Task: estimate the ML-r²SCAN+rVV10 result for rhombohedral SrGaSbTe (space group R3m, #160).
Answer: Debye temp. (from avg. phonon frequency) 217 K

Q: What does ML-r²SCAN+U give for rhombohedral MgFeHf(PO4)3 (space group R3c, #161)?
A: The Debye temp. (from avg. phonon frequency) is 941 K.

Task: estimate the ML-DFT (r2SCAN) result for Sr2Cd2P3 (space group C2/m).
Answer: Debye temp. (from avg. phonon frequency) 307 K

Q: What does ML-DFT (r2SCAN) give for tetragonal magnesium vanadium oxide Mg2VO3 (space group I4/mmm, #139)?
A: The Debye temp. (from avg. phonon frequency) is 732 K.

Q: What does ML-DFT (r2SCAN) give for trigonal potassium niobium oxide K3Nb5O14 (space group P31m, #157)?
A: The Debye temp. (from avg. phonon frequency) is 643 K.

Task: estimate the ML-DFT (r2SCAN) result for triclinic tantalum tungsten nitride Ta35WN18 (space group P1, #1).
Answer: Debye temp. (from avg. phonon frequency) 541 K

Q: What does ML-DFT (r2SCAN) give for tetragonal BaPtAl intermetallic (space group I-42m, #121)?
A: The Debye temp. (from avg. phonon frequency) is 256 K.

Q: What does ML-DFT (r2SCAN) give for MgSr2CrO6 (space group R3)?
A: The Debye temp. (from avg. phonon frequency) is 649 K.

Task: estimate the ML-DFT (r2SCAN) result for orthorhombic CuPtPSe2 (space group Cmc21, #36).
Answer: Debye temp. (from avg. phonon frequency) 373 K

Task: estimate the ML-DFT (r2SCAN) result for triclinic Cd2C2O5 (space group P-1, #2).
Answer: Debye temp. (from avg. phonon frequency) 1001 K

Task: estimate the ML-DFT (r2SCAN) result for cubic HfP2Al (space group Fm-3m, #225).
Answer: Debye temp. (from avg. phonon frequency) 437 K

Q: What does ML-r²SCAN+rVV10 give for SrSbF7 (space group P-1)?
A: The Debye temp. (from avg. phonon frequency) is 553 K.

Task: estimate the ML-DFT (r2SCAN) result for BaGa2Ti2O8 (space group P-3).
Answer: Debye temp. (from avg. phonon frequency) 707 K

Task: estimate the ML-r²SCAN+U result for tetragonal MgCo(SeO4)2 (space group I-4m2, #119).
Answer: Debye temp. (from avg. phonon frequency) 760 K

Q: What does ML-DFT (r2SCAN) give for orthorhombic lithium copper fluoride LiCu2F5 (space group Cmcm, #63)?
A: The Debye temp. (from avg. phonon frequency) is 528 K.

Q: What does ML-DFT (r2SCAN) give for In2GaN3 (space group Cm)?
A: The Debye temp. (from avg. phonon frequency) is 683 K.

Q: What does ML-r²SCAN+rVV10 give for TaNb7Cl24 (space group C222)?
A: The Debye temp. (from avg. phonon frequency) is 399 K.

Task: estimate the ML-r²SCAN+U result for KFe3(SO4)2(OH)6 (space group R-3m).
Answer: Debye temp. (from avg. phonon frequency) 1408 K

Task: estimate the ML-DFT (r2SCAN) result for monoclinic Gd2(SeO4)(TeO3)2 (space group C2/c, #15).
Answer: Debye temp. (from avg. phonon frequency) 668 K

Q: What does ML-DFT (r2SCAN) give for SbMoCS3O3 (space group P312)?
A: The Debye temp. (from avg. phonon frequency) is 722 K.

Task: estimate the ML-DFT (r2SCAN) result for trigonal GaWSbO6 (space group P312, #149).
Answer: Debye temp. (from avg. phonon frequency) 687 K

Task: estimate the ML-r²SCAN+U result for orthorhombic LaGaO3 (lanthanum gallium oxide) (space group Pnma, #62).
Answer: Debye temp. (from avg. phonon frequency) 601 K

Q: What does ML-DFT (r2SCAN) give for Ca16SiGe7 (space group Cm)?
A: The Debye temp. (from avg. phonon frequency) is 283 K.

Q: What does ML-DFT (r2SCAN) give for Ag2SnF6 (space group P-3m1)?
A: The Debye temp. (from avg. phonon frequency) is 435 K.